formula  symmetry  functional  plasma energy [eV]
SrPd  No. 63  ML-r²SCAN  1.63